# A fitted model's guesses for possibly hypothetical materials (not simulated directly)

| crystal | space group | theory | 633 nm reflectance [%] |
|---|---|---|---|
| CdLaCa | Pnma, orthorhombic | ML-DFT-r2SCAN | 62 |
| YbAl2 | Fd-3m | ML-DFT-r2SCAN | 56 |
| SnGa₆La | P4/mmm, tetragonal | ML-DFT-r2SCAN | 72 |
| SnZn₂Ir₄Mn | P4/mmm, tetragonal | ML-DFT-r2SCAN | 51 |
| GaCu₂NiBa | Imm2, orthorhombic | ML-DFT-r2SCAN | 61 |
| Pd₄Cu₃Zr₂Mg₃ | P-4, tetragonal | ML-DFT-r2SCAN | 57 |
| Bi6P3Se2Os | P-42m | ML-DFT-r2SCAN | 55 |
| YPdPtSn2 | P4/nmm | ML-DFT-r2SCAN | 54 |
| Nb₂GeN | Fmm2, orthorhombic | ML-DFT-r2SCAN | 55 |
| Ga₅Cu₆Ca₃ | Immm, orthorhombic | ML-DFT-r2SCAN | 66 |
| InAu7Ga2Sb2 | I4/mmm | ML-DFT-r2SCAN | 78 |
| Fe5Ge4Pd | P4/mmm | ML-DFT-r2SCAN | 55 |